Estimated by a model fitted to DFT

1. cubic Fe(111)/cubic PtSn$_2$(111) stack: surrogate r²SCAN+rVV10 separation work 2.41 J m⁻²